A fitted model's guesses for materials that may not exist (not first-principles results):

crystal  symmetry  case  method  E$_{vac}$ − E$_{VBM}$ [eV]
ZnZrF6  R-3  (11-20) surface, from the bulk band edges  ML-HSE06  11.7